Approximate values from a learned model for real and hypothetical materials (not first-principles results)

According to ML-r²SCAN, CaSnO3 (calcium tin oxide) (space group P2_1/c) has a bulk modulus B0 of 146 GPa.
According to ML-evGW0, Fr2As3 (space group Fmmm) has a predicted band-gap energy of 1.6 eV.
At the ML-r2SCAN+rVV10 level, the (10-17) surface of AgAsO2 (space group R-3) shows an ionisation energy of 5.4 eV.
According to ML-r2SCAN+rVV10, a (111) slab of Sr-Hg-Bi compound Sr2HgBi (space group P4/mmm) has a work function Φ of 3.1 eV.
According to ML-r²SCAN, K2BeSiS4 (space group C2) (at 300 K) has a kL (no isotope scattering) of 1.3 W/m·K.
According to ML-HSE06 + spin-orbit coupling, the interface of ZnSe with In0.4375Al0.125Ga0.4375As on GaAs(110) (remark: this method failed a lab check) has a ΔEc (In0.4375Al0.125Ga0.4375As relative to ZnSe) of -0.2 eV.
At the ML-r2SCAN+rVV10 level, a-(Al2O3)0.46(TiO2)0.54 (remark: a learned potential made the glass) shows a density ρ of 3.5 g/cm³.
At the ML-HSE06 + spin-orbit coupling level, the interface of InGaAs (In fraction 0.25) with InAlAs (In fraction 0.6875) on GaSb(001) (remark: this method failed a lab check) shows a ΔEc (In0.6875Al0.3125As relative to In0.25Ga0.75As) of 0.3 eV.
According to ML-r2SCAN+rVV10, a-C45Si34N21 (ρ = 2.346 g/cm³) (remark: a learned potential made the glass) has a formation energy relative to the pure elements of 0.0 eV atom⁻¹.
According to ML-r2SCAN with HSE06 band edges, a Ge antisite on the N site (Ge(N)) in Si2GeN4 (space group Ia-3d) (remark: further charges may be stable) has a trap level Et − Ev (+/0) of 2.6 eV.
At the ML-r2SCAN+rVV10 level, C11H14BrNO3 (space group P2_1) shows a modulus of elasticity in shear of 6 GPa.
According to ML-r2SCAN+rVV10 with HSE06 band edges, a film of P6_3/mmc Mg(10-10) on P2_13 FeSi(100) (remark: this method failed a lab check) has an electron injection barrier of 0.8 eV.